A fitted model's guesses

With ML-DFT (r2SCAN), we obtain for amorphous W84La16 (remark: a learned potential made the glass) a density of 14.74 g/cm³.